# Learned estimates of DFT results for known or invented materials

## NiWO₄ (120) [P2/c, #13]
ML-BEEF-vdW, on RPBE's structures results
adsorption energy ΔE_N calculated with the BEEF-vdW functional: 2.51 eV